Output of a DFT surrogate for known or invented materials (not calculations)

| Formula | Space group | Case | Method | Remark | Transition level above valence band (0/-1) [eV] |
|---|---|---|---|---|---|
| H20C20BrN3O9 | P-1 | Al_C | ML-r2SCAN with HSE06 band edges | further charges may be stable | 2.2 |
| Rb2Ce2HfS6 | C2/m | S_Rb | ML-HSE06 | further charges may be stable | 0.9 |
| BeGeAs2 | I-42d | Ge_i | ML-r2SCAN with HSE06 band edges | further charges may be stable | 1.2 |
| Ba3La3CoNi3Te2Se6 | P1 | Ni vacancy | ML-HSE06 | further charges may be stable | 0.5 |
| CsCuS4 | P2_12_12_1 | P_S | ML-r2SCAN with HSE06 band edges | further charges may be stable | 1.3 |
| CdAlAsSe | R3m | C_As | ML-DD-RSH-CAM | further charges may be stable | 0.1 |
| Ca2ZrHfSi2O10 | P-1 | Li_Ca | ML-HSE06 | further charges may be stable | 1.0 |
| ordered Ge0.125Si0.875 | P-43m | Ga_Ge | ML-r2SCAN with HSE06 band edges | further charges may be stable | 0.0 |
| Ag2BeGeSe4 | I-4 | Cr on Ge's site | ML-HSE06 | further charges may be stable | 0.9 |
| Li2Y2FeS5 | Cm | Vac_Li | ML-HSE06 | further charges may be stable | 0.5 |
| ordered CdSe0.25S0.75 | P-43m | S_Cd | ML-r2SCAN with HSE06 band edges | further charges may be stable | 1.6 |
| Bi2Te3 | R-3m | Mg_Bi | ML-HSE06 | further charges may be stable | 0.0 |